Estimates from a network trained on simulations for materials that may not exist (not calculations).

[ML-r2SCAN] LaBi7Sc7SbO24 (space group #146): bulk modulus B = 88 GPa
[ML-r2SCAN] NaCaI3 (space group R3c): bulk modulus B = 17.4 GPa
[ML-r2SCAN] YbGa5 (space group #139): bulk modulus B = 66 GPa
[ML-r2SCAN+rVV10] K2NaScCl6 (space group #225): bulk modulus B = 27.3 GPa
[ML-r2SCAN] Sr15MnAl3Cu12 (space group #6): bulk modulus B = 27.7 GPa
[ML-r2SCAN+rVV10] CdAlON (space group #29): bulk modulus B = 155 GPa
[ML-r2SCAN+rVV10] In3Te (space group #74): bulk modulus B = 36.5 GPa
[ML-r2SCAN] Y2ZrMoO8 (space group C2): bulk modulus B = 141 GPa